{"compound": "Fr4NaNb3TeO13", "space_group": "P-1", "system": "300 K", "method": "ML-r2SCAN", "isotopically pure lattice thermal conductivity [W/(m K)]": 0.7}
{"compound": "Ca3PbSe4", "space_group": "P2/c", "system": "temperature: 300", "method": "ML-r2SCAN", "mean lattice thermal conductivity with one isotope of each element at 300 K by the Boltzmann equation in r2SCAN [W/(m K)]": 3.1}
{"compound": "ZnTiO3", "space_group": "R-3", "system": "300 K", "method": "ML-r2SCAN", "isotopically pure lattice thermal conductivity [W/(m K)]": 6}
{"compound": "Ba2Mo3O8", "space_group": "P2/c", "system": "300 K", "method": "ML-r²SCAN+U", "isotopically pure lattice thermal conductivity [W/(m K)]": 4}
{"compound": "Tl4Si2Te5S", "space_group": "P21/c", "system": "temperature: 300", "method": "ML-r²SCAN+rVV10", "mean lattice thermal conductivity with one isotope of each element at 300 K by the Boltzmann equation in r2SCAN [W/(m K)]": 0.24}
{"compound": "LiZnBeAlS4", "space_group": "I-4", "method": "ML-r2SCAN", "mean lattice thermal conductivity with one isotope of each element at 300 K by the Boltzmann equation in r2SCAN [W/(m K)]": 17}
{"compound": "Mn3SnTe4", "space_group": "P4/mmm", "system": "at 300 K", "method": "ML-r²SCAN+rVV10", "isotopically pure lattice thermal conductivity [W/(m K)]": 1.5}
{"compound": "BeZn4Se5", "space_group": "I-4", "method": "ML-r²SCAN+rVV10", "mean lattice thermal conductivity with one isotope of each element at 300 K by the Boltzmann equation in r2SCAN [W/(m K)]": 16}
{"compound": "In2SiTe", "space_group": "I-42d", "method": "ML-r2SCAN", "mean lattice thermal conductivity with one isotope of each element at 300 K by the Boltzmann equation in r2SCAN [W/(m K)]": 6}
{"compound": "Ag4CdP12", "space_group": "P1", "system": "300 K", "method": "ML-r2SCAN", "isotopically pure lattice thermal conductivity [W/(m K)]": 0.8}
{"compound": "Rb3Ca2PuO6", "space_group": "C2/m", "system": "300 K", "method": "ML-r²SCAN+U", "isotopically pure lattice thermal conductivity [W/(m K)]": 4}
{"compound": "AgMg2BiSe4", "space_group": "I-42m", "system": "300 K", "method": "ML-r2SCAN", "isotopically pure lattice thermal conductivity [W/(m K)]": 1.1}
{"compound": "ScHf3N5", "space_group": "Cmcm", "system": "300 K", "method": "ML-r2SCAN", "isotopically pure lattice thermal conductivity [W/(m K)]": 14}
{"compound": "Pb6CdHf(BO3)6", "space_group": "R-3", "system": "300 K", "method": "ML-r2SCAN", "isotopically pure lattice thermal conductivity [W/(m K)]": 1.0}
{"compound": "Ba3MnU2S9", "space_group": "R32", "system": "300 K", "method": "ML-r²SCAN+rVV10", "isotopically pure lattice thermal conductivity [W/(m K)]": 1.0}
{"compound": "AlVO4", "space_group": "I-4", "system": "300 K", "method": "ML-r2SCAN", "isotopically pure lattice thermal conductivity [W/(m K)]": 3.1}
{"compound": "Hf2MnVO8", "space_group": "P-43m", "system": "at 300 K", "method": "ML-r²SCAN+U", "isotopically pure lattice thermal conductivity [W/(m K)]": 4}
{"compound": "Y3AsSe3", "space_group": "Pm-3m", "system": "300 K", "method": "ML-r2SCAN", "isotopically pure lattice thermal conductivity [W/(m K)]": 6}
{"compound": "SrCo2F6", "space_group": "P-31m", "system": "300 K", "method": "ML-r²SCAN+U", "isotopically pure lattice thermal conductivity [W/(m K)]": 4}
{"compound": "MgBeZn2Se4", "space_group": "I4/m", "method": "ML-r²SCAN+rVV10", "mean lattice thermal conductivity with one isotope of each element at 300 K by the Boltzmann equation in r2SCAN [W/(m K)]": 8}
{"compound": "ordered BeTe0.5S0.5", "space_group": "I-42d", "system": "300 K", "method": "ML-r²SCAN+rVV10", "isotopically pure lattice thermal conductivity [W/(m K)]": 43}
{"compound": "Rb2Hf7O15", "space_group": "C2/m", "system": "temperature: 300", "method": "ML-r2SCAN", "mean lattice thermal conductivity with one isotope of each element at 300 K by the Boltzmann equation in r2SCAN [W/(m K)]": 4}
{"compound": "Mg2AlSbN4", "space_group": "Pmn21", "method": "ML-r2SCAN", "mean lattice thermal conductivity with one isotope of each element at 300 K by the Boltzmann equation in r2SCAN [W/(m K)]": 63}
{"compound": "Sr2HfTe2S2", "space_group": "P1", "system": "at 300 K", "method": "ML-r²SCAN+rVV10", "isotopically pure lattice thermal conductivity [W/(m K)]": 1.5}